A fitted model's guesses (not simulated directly):

PbEu4F10 in Fmm2 by ML-r²SCAN => predicted band gap 0.00 eV
CaMn7Tl24Fe4O12F28 in P21/c by ML-r²SCAN+U => predicted band gap 1.41 eV